Crystal	Space group	Case	Functional	Remark	Result
Hg3Ru on amorphous HfO2	-	-	ML-DFT-r2SCAN	a learned potential made the glass	rigid work of separation 0.37 J/m²
Sr3Pd4Pt	I4/mmm	-	ML-DFT-r2SCAN	-	predicted band gap E_g 0.00 eV
Ti5Al2	P21/m	-	ML-DFT-r2SCAN	-	predicted band gap E_g 0.00 eV
ZrSiSe(001) [P4/nmm]/BaO2(001) [I4/mmm] interface	-	-	ML-r2SCAN+rVV10	this method failed a lab check	W_sep 0.38 J/m²
CaF2(110) [Fm-3m]/BaMg2P2(10-11) [P-3m1] interface	-	-	ML-r2SCAN+rVV10	this method failed a lab check	W_sep 0.74 J/m²
(0001) ScTiN2 surface	R-3m	-	ML-DFT-r2SCAN	-	E_surf 3.32 J/m²
TaBi2Pd8	C2/m	-	ML-DFT-r2SCAN	-	plasma frequency 3.10 eV
C24H21F2PdO3	P1	-	ML-r2SCAN+rVV10	-	electron effective mass 12.3 m_0
Sc2CoAgC	P4/mmm	-	ML-DFT-r2SCAN	-	plasma frequency 2.89 eV
film of Bi3Ru on amorphous HfO2	-	-	ML-DFT-r2SCAN	a learned potential made the glass; this method failed a lab check	Φ_m,eff 4.33 eV
C12H14N4O6Zn	P-1	-	ML-DFT-r2SCAN	-	m_h* 9.9 m_0
amorphous Si58La38Y4 oxynitride with 26% N	-	-	ML-DFT-r2SCAN	a learned potential made the glass	predicted band gap including tail states 3.39 eV
Pt	Fm-3m	dilute Mg solute	ML-DFT-r2SCAN	-	heat of solution with respect to the pure elemental solute -2.61 eV
SrNb19	P4/mmm	-	ML-DFT-r2SCAN	-	bulk modulus B 108 GPa
amorphous Ge10Si20Se70 (at.%)	-	-	an ML model of a learned potential	-	mass density 3.33 g/cm³
Hg2Zn2TeSe3	C2	(101) surface, from the bulk band edges	ML-DFT-HSE06	-	ionisation energy 5.81 eV
film of MoCr on amorphous HfO2	-	-	ML-DFT-r2SCAN	a learned potential made the glass; this method failed a lab check	Φ_m,eff 3.87 eV
amorphous Ge24As27Se49 (at.%)	-	-	ML-r2SCAN with HSE06's shift	a learned potential made the glass; this method failed a lab check	predicted E_g (Tauc) 1.32 eV
(301) Ti3VCr6Co6Pd11 surface	P4/mbm	-	ML-DFT-r2SCAN	-	E_surf 2.03 J/m²
Cs2NaMoO3F3	R3	-	ML-r2SCAN+rVV10	-	predicted band gap E_g 4.16 eV
BeSiAs2	P21	H_i	an ML model of the study of a defect (r2SCAN, against HSE06's band edges)	further charges may be stable	defect formation energy at mid-gap under the most favorable growth conditions 1.86 eV
Nb(110) on Sn-ended SrSnO3(010) (orthorhombic perovskite structure)	-	-	ML-r2SCAN+rVV10 with HSE06 band edges	-	Schottky barrier Φ_n 0.13 eV
LiZnAsS3	Cc	-	ML-DFT-r2SCAN	-	bulk modulus B 34.7 GPa
P4/nmm LaOF(101) on P63mc AlN(10-10)	-	-	ML-r2SCAN+rVV10 with HSE06 band edges	-	valence band discontinuity ΔE_v (positive if higher in LaOF) -1.01 eV
amorphous Hf33Si19Te48	-	-	ML-r2SCAN+rVV10	a learned potential made the glass	Young's modulus of elasticity 41.7 GPa
film of crystalline HfZrN2 on amorphous HfSiO4	-	-	ML-DFT-r2SCAN	a learned potential made the glass	rigid work of separation 0.87 J/m²
lutetium sesquioxide (Lu2O3)	Ia-3	(110) facet	ML-DFT-r2SCAN	-	ionisation energy 5.02 eV
film of Zr3Mo on amorphous ZrO2	-	-	ML-DFT-r2SCAN	a learned potential made the glass	rigid work of separation 3.97 J/m²
Ba2SrO3	Immm	Cs on Sr's site, in the growth that favours it most	ML-r2SCAN with HSE06 band edges	further charges may be stable	energy of defect formation with the Fermi level at the gap centre 0.11 eV
Ir(111) on top of AlN(11−20)	-	-	ML-r2SCAN+rVV10 with HSE06 band edges	-	Schottky barrier Φ_n 3.34 eV
RuAl3	Im-3	neutral V_Al, Al-rich chemical potentials	ML-DFT-r2SCAN	-	defect formation energy 2.85 eV
YCrGa3Si4W	Pbam	-	ML-DFT-r2SCAN	-	average linear thermal expansion coefficient at 300 K 10.1 ×10⁻⁶ K⁻¹